Task: estimate the ML-r2SCAN+rVV10 result for monoclinic HfSnS<sub>3</sub> (P2<sub>1</sub>/m).
Answer: bulk modulus 34.7 GPa